Estimated by a model fitted to DFT

PtIn2(111) on top of TiAl3(001); ML-predicted r2SCAN+rVV10; work of separation (WoS): 2.27 J/m²
Fm-3m Cu(111) on Pnma Ir2Si(001); ML-predicted r2SCAN+rVV10; work of separation (WoS): 3.35 J/m²
TiIr3(110) on top of AlInN2(100) [wurtzite (11-20)]; ML-predicted r2SCAN+rVV10 (remark: this method failed a lab check: work of separation); work of separation (WoS): 2.7 J/m²
β-W(100) on top of MgSiN2(100); ML-predicted r2SCAN+rVV10 (remark: this method failed a lab check: work of separation); work of separation (WoS): 2.96 J/m²
Mo3Al2C(100) on top of BaHI(001); ML-predicted r2SCAN+rVV10 (remark: this method failed a lab check: work of separation); work of separation (WoS): 0.65 J/m²
HfSiO4(100) on top of GaSb(110); ML-predicted r2SCAN+rVV10; work of separation (WoS): 0.75 J/m²
MgBr2(0001) on top of CaCN2(11-20); ML-predicted r2SCAN+rVV10; work of separation (WoS): 0.28 J/m²
Ia-3 Pr2O3(100) on I4/mmm Ba4As2O(001); ML-predicted r2SCAN+rVV10; work of separation (WoS): 1.18 J/m²
tetragonal YSi2(101) on top of Pd4S(100); ML-predicted r2SCAN+rVV10; work of separation (WoS): 3.66 J/m²
PtSi(101) on top of SrMg2Sb2(10-11); ML-predicted r2SCAN+rVV10 (remark: this method failed a lab check: work of separation); work of separation (WoS): 1.23 J/m²
Fm-3m TaN(100) on P213 PtAl(100); ML-predicted r2SCAN+rVV10; work of separation (WoS): 2.36 J/m²
ZrRu(110) on top of PbI2(0001); ML-predicted r2SCAN+rVV10 (remark: this method failed a lab check: work of separation); work of separation (WoS): 1.24 J/m²